## Zr3SiC in Cmcm, (130) surface
ML-RPBE results
H adsorption energy (RPBE): -1.3 eV

## ZrRu2 in Fd-3m, (111) surface
an ML model of the study of adsorption in HSE06 (starting from r2SCAN's structures) results
Ead of H using HSE06: -0.9 eV

## MgZrPd6 in P4/mmm, (001) surface
ML-RPBE results
N adsorption energy (RPBE): 0.6 eV

## La2SnN in Cccm, (011) surface
an ML model of the study of adsorption in HSE06+D4 (starting from r2SCAN's structures) results
E_ads of COOH (HSE06+D4): -2.1 eV

## WLa3Al4 in P4/mmm, (104) surface
ML-RPBE results
H adsorption energy (RPBE): -0.8 eV

## BaHf2CuP4 in Cmcm, (010) surface
ML-RPBE results
H adsorption energy (RPBE): -0.1 eV

## Mg2Al6ZnSe12 in R-3m, (11-20) surface
an ML model of the study of adsorption in HSE06 (starting from r2SCAN's structures) results
Ead of H using HSE06: 0.2 eV

## K2AuIn in R3m, (0001) surface
ML-RPBE results
H adsorption energy (RPBE): 0.1 eV

## CoGeGa in P2_1/c, (100) surface
ML-r2SCAN meta-GGA results
DFT-r2SCAN adsorption energy of atomic nitrogen: 0.7 eV

## Pd5Sn2 in C2/c, (11-2) surface
an ML model of the study of adsorption in HSE06+D4 (starting from r2SCAN's structures) results
E_ads of CO (HSE06+D4): -1.6 eV

## Pd2TiO6 in P2/m, (10-1) surface
an ML model of the study of adsorption in HSE06+D4 (starting from r2SCAN's structures) results
adsorption energy ΔE_F calculated with HSE06+D4: 1.2 eV

## Al3Co20B6 in Fm-3m, (111) surface
an ML model of the study of adsorption in HSE06 (starting from r2SCAN+rVV10's structures) results
Ead of H using HSE06: -0.7 eV